# ML estimates for real and hypothetical materials (not first-principles results)

At the ML-r2SCAN+rVV10 level, the SrMoO<sub>3</sub> (110)–Rh (001) interface (remark: this method failed a lab check) shows an adhesion work (no more than twice the surface energy of the metal) of 2.55 J m⁻².
According to ML-r2SCAN, Y<sub>2</sub>Pd<sub>4</sub>PSi<sub>3</sub> (I4mm) has a localised surface plasmon Q factor (−ε<sub>1</sub>/ε<sub>2</sub>) for 633 nm light of 0.19.
According to ML-r2SCAN, Mg4CaAu2O8 (I4/mmm) has a dimensionless Fröhlich hole–phonon coupling constant of 3.18.
According to ML-r2SCAN+rVV10, DyAgTe<sub>2</sub> (P-42<sub>1</sub>m) (at T = 300 K) has a C<sub>V</sub> per unit volume of 1.40 MJ/(m³ K).
At the ML-r2SCAN+U level, Sr<sub>15</sub>NiCo<sub>8</sub>Ta<sub>8</sub>O<sub>48</sub> (Cmm2) shows a largest local moment of 2.87 Bohr magnetons.
According to ML-r2SCAN+rVV10, the B-ended YB<sub>2</sub> (0001)–Cr (110) interface has a separation between the metal and substrate slabs of 1.60 Å.
According to ML-r2SCAN+U, Fe(TeO<sub>4</sub>)F (C2/c) has a density of states effective mass of holes of 6.3 m_e.
According to ML-r2SCAN, Cs2CuO2 (C2/m) has a bandgap (r2SCAN, SOC not included) of 1.08 eV.
According to ML-r2SCAN, Mg<sub>2</sub>HfZn<sub>6</sub> (Immm) has a CIELAB lightness L* of 85.6.
At the ML-r2SCAN level, Na<sub>2</sub>HfP<sub>3</sub>NO<sub>9</sub> (Cm) shows a total infrared absorption intensity of 13774 km/mol.
According to ML-r2SCAN, SrNiBrGa (R3m) has an average interband dielectric loss factor ε″ over the 800–2500 nm band of 10.7.
At the ML-r2SCAN level, TaSnSb (Fddd) shows a CIELAB lightness L* of 77.4.